Approximate values: calculated results with some random noise added.

Note on aluminum occupying germanium or silicon sites at the interface of silicon grown on (001)-oriented Si0.75Ge0.25 (1.66×10¹⁴ per cm²) (remark: the alloy is an ordered stand-in): interface segregation energy E_seg with respect to bulk Si with approximate r2SCAN is about -0.16 eV.
For N replacing As at the interface between In0.25Ga0.75As and the GaAs(001) substrate (1.56×10¹⁴ per cm²), approximate HSE06 gives the energy of segregation to the interface from within GaAs as -0.12 eV.
In the case of the Al0.25Ga0.75N/GaN(0001) heterojunction with an interfacial Cl interstitial (2.85×10¹⁴ per cm²) (remark: a nearly equal site gives another shift), the energy of segregation to the interface from within Al0.25Ga0.75N from approximate r2SCAN is -0.17 eV.
[approximate HSE06] The energy of segregation to the interface from within Si0.5Ge0.5 for a substitutional P impurity (Ge or Si site) at the Si0.5Ge0.5-on-Si(111) interface (1.95×10¹⁴ per cm²) (remark: the alloy is an ordered stand-in) is about -0.18 eV.
The approximate r2SCAN data give the energy of segregation to the interface from within Si0.5Ge0.5 for a substitutional Pb impurity (Ge or Si site) at the Si0.5Ge0.5-on-Si(110) interface (0.6×10¹⁴ per cm²) (remark: the alloy is an ordered stand-in) as 0.0 eV.
Note on substitutional S on Ge or Si sites at the Ge/Si0.25Ge0.75(001) interface (0.79×10¹⁴ per cm²) (remark: the alloy is an ordered stand-in): interface segregation energy E_seg with respect to bulk Ge with approximate r2SCAN is about 0.0 eV.
The table lists the approximate r2SCAN interface segregation energy E_seg with respect to bulk Si for Al in place of Ge or Si at the interface of Si0.5Ge0.5 on Si(001) (0.84×10¹⁴ per cm²) (remark: the alloy is an ordered stand-in) as -0.3 eV.
Applied to Sb replacing As at the interface between Al0.5Ga0.5As and the GaAs(001) substrate (0.78×10¹⁴ per cm²), approximate r2SCAN gives the energy of segregation to the interface from within Al0.5Ga0.5As as -0.1 eV.
Using approximate HSE06, we find that the interface segregation energy E_seg with respect to bulk Si for a substitutional C impurity (Ge or Si site) at the Si0.75Ge0.25-on-Si(001) interface (1.69×10¹⁴ per cm²) (remark: the alloy is an ordered stand-in) is 0.0 eV.
For the energy of segregation to the interface from within GaP for interfacial Li_i in GaP/Si(001) (1.69×10¹⁴ per cm²), the approximate r2SCAN value is about -0.34 eV.
We report the approximate HSE06 energy of segregation to the interface from within Si0.5Ge0.5 for a substitutional Al impurity (Ge or Si site) at the Si0.5Ge0.5-on-Si(001) interface (1.69×10¹⁴ per cm²) (remark: the alloy is an ordered stand-in) as 0.0 eV.
